# A fitted model's guesses for known or invented materials

Crystal	Symmetry	Case	Theory	Remark	Result
NaNb2Ag3Se2S5	Cmcm, #63	-	ML-r2SCAN+rVV10	-	energy of formation -0.8 eV/atom
junction between InxGa1−xAs (x = 0.5) and InAs1−xPx (x = 0.3125), coherently strained to (001)-oriented InP	-	-	ML-HSE06 + SOC	this method failed a lab check	hole barrier from the first layer into the second 0.0 eV
BaLaGaSe3	Pnma, #62	T = 300 K	ML-r2SCAN+rVV10	-	isotopically pure lattice thermal conductivity 1.4 W/(m K)
Zr(0001) on RuB2(110)	-	-	ML-r2SCAN+rVV10	this method failed a lab check	work of separation 4.9 J/m²
monoclinic La2Si2O7(001) deposited on tetragonal BiOI(001)	-	-	ML-r2SCAN+rVV10 with HSE06 band edges	-	valence offset (film less substrate) -0.6 eV
Al8ZnCd3Ge4P16	P-1, #2	-	ML-DFT (r2SCAN)	-	electronic permittivity 9
Rb4Ce3USe8	Fdd2, #43	-	ML-r2SCAN+rVV10	-	mean electron mass 4 m_e
PtRhAs	Pnma, #62	(210) face	ML-DFT (r2SCAN)	-	adsorption energy of H by r2SCAN -0.6 eV
LiIn(CN2)2	Pbcn, #60	nitrogen diffusing interstitially, path: the easiest	ML-HSE06 on a learned potential's paths	-	migration barrier 0.7 eV
junction between GaAs1−xSbx (x = 0.5625) and ZnxCd1−xTe (x = 0.5), coherently strained to (110)-oriented In0.75Al0.25Sb	-	-	ML-HSE06 + SOC	this method failed a lab check	hole barrier from the first layer into the second 0.7 eV
SrZn2(AsO4)2	P21/c	Ge on As's site, in the growth that favours it most	ML-r2SCAN with HSE06 band edges	further charges may be stable	formation energy with Fermi level in mid gap 1.4 eV
Hf2Cd	I4/mmm, #139	-	ML-DFT (r2SCAN)	-	mean linear thermal expansion at 300 K 9 ppm/K
amorphous Ta0.72La0.28O2.22	-	-	ML-r2SCAN+rVV10	a learned potential made the glass	density 7.4 g/cm³
Ca3TeO6 (calcium orthotellurate)	R-3, #148	carriers: holes	ML-HSE06 with spin-orbit coupling where it matters, averaged at 300 K, over all directions	-	mean hole mass in HSE06 4 mₑ
BaScPt	P4/nmm	(001) surface	ML-DFT (r2SCAN)	-	work function 2.2 eV
cubic ZnSe(110) contacted by cubic TmTl(100)	-	-	ML-r2SCAN+rVV10 with HSE06 band edges	this method failed a lab check; 4f levels left out	electron barrier 0.4 eV